* Sn5Ga6Ca2Se9 (space group C2/m), Se monovacancy (V_Se), under the most favorable growth conditions for the defect: ML-r2SCAN with HSE06 band edges (remark: further charges may be stable) formation energy with Fermi level in mid gap 1.52 eV
* BaSr3HfSnO7S (space group C2/m): ML-r²SCAN hole mass 1.94 m_e
* Amm2 BaTiO3(010) on I-42d CuBS2(101): ML-r2SCAN+rVV10 with HSE06 band edges valence offset (film less substrate) -2.42 eV
* C2H9N4NaO3Cr (space group P-1): ML-r2SCAN+rVV10 energy of formation -0.67 eV/atom
* Al2IrZr8 (space group P-6m2): ML-r²SCAN plasma frequency 2.63 eV
* Li3Mg2SbO6 (space group C2/m): ML-r²SCAN shear modulus 73 GPa
* Rh(001)/TiN(001) (rock salt structure): ML-r2SCAN+rVV10 (remark: this method failed a lab check) work of separation 3.33 J/m²
* HfC(100)/LuAlO3(11-20) [R-3c] interface: ML-r2SCAN+rVV10 (remark: this method failed a lab check) work of separation 1.44 J/m²
* UPu3Li3KTe12O4 (space group P-1): ML-r²SCAN (remark: without LO-TO splitting) top optical phonon 582 cm-1
* ordered ZrSe0.5S1.5 (space group C2/m), Cl on the S site (Cl_S): ML-HSE06 (remark: further charges may be stable) transition level above valence band (+1/0) 1.30 eV
* CaBa5O6 (space group C2/m), vacancy-mediated O self-diffusion, ion charge: -2, path: the easiest: ML-HSE06 on a learned potential's paths migration barrier 0.74 eV
* amorphous Si37Hf34La29 oxide: ML-r2SCAN+rVV10 (remark: a learned potential made the glass) density 5.92 g/cm³
* Bi12O16F5 (space group P-1): ML-r²SCAN mean electron mass 10.1 m_e
* Pt2PdCuAl2 (space group Pmn2_1): ML-r²SCAN bulk modulus 186 GPa
* Ba7B4Se13 (space group C2/c), (010) surface plane, from the bulk band edges: ML-HSE06 ionization energy 4.75 eV
* bilayer InSBr: ML-r2SCAN+rVV10 (remark: this method failed a lab check) work of separation 0.204 J/m²
* Cr10H21NO7Pt (space group P-1): ML-r2SCAN+rVV10 mean electron mass 7.9 m_e
* Ca2Bi2O5 (space group P21/m), Li on Ca's site: ML-DD-RSH-CAM (remark: further charges may be stable) transition level above valence band (0/-1) 1.36 eV
* monolayer arsenene on Ca2N: ML-r2SCAN+rVV10 unrelaxed work of separation 1.72 J/m²
* BaGeF6(11-20)/hexagonal BN(0001) heterojunction: ML-r2SCAN+rVV10 with HSE06 band edges valence offset (film less substrate) -3.92 eV
* LuSr2S3 (space group P-3m1), (01-11) surface plane: ML-r²SCAN surface energy 0.64 J/m2
* MgZrGa2 (space group P4/mmm): ML-r²SCAN plasma frequency 5.41 eV
* a-SiO2/(P,C)Ox/a-HfO2 (P:C = 75:25 in the interlayer): ML-r²SCAN (remark: a learned potential made the glass; this method failed a lab check; the HfO2 is largely crystalline) threshold shift -0.558 V
* Mo5H12F5N2P (space group Cc): ML-r2SCAN+rVV10 hole mass 9.7 m_e
* melt-quenched amorphous Ge20S43Se26Te11: ML-r2SCAN+rVV10 (remark: a learned potential made the glass) formation energy -0.12 eV/atom
* Sn33Ga3BeLiC36 (space group Cm): ML-r²SCAN electronic permittivity by r2SCAN 9.1
* HfRb4S4 (space group P4_2/nmc), neutral S monovacancy (V_S), under sulfur-rich conditions: ML-r2SCAN+rVV10 defect formation energy 4.74 eV
* RbMgI3 (rubidium magnesium triiodide) (space group P6_3/mmc): ML-HSE06 predicted band gap 4.08 eV
* Pt3Sn(111) on YAlO3(100) (orthorhombic perovskite structure): ML-r2SCAN+rVV10 with HSE06 band edges electron barrier 3.87 eV
* La5ZrIr7Rh5 (space group P4/mmm): ML-r²SCAN bulk modulus 164 GPa
* Ru2CdLu3BaCs2 (space group P4/mmm): ML-r2SCAN+rVV10, quasi-harmonic to first order mean linear thermal expansion at 300 K by r2SCAN 16.2 10⁻⁶/K
* Fm-3m Pt(111) on P-3m1 AgScSe2(10-10): ML-r2SCAN+rVV10 with HSE06 band edges (remark: this method failed a lab check) electron barrier 0.92 eV